Estimates from a network trained on simulations for materials that may not exist (not simulated directly)

1. P-3m1 ZrSe2(0001) on Fm-3m K2O(111): ML-r2SCAN+rVV10 (remark: this method failed a lab check) ideal work of separation 0.50 J/m2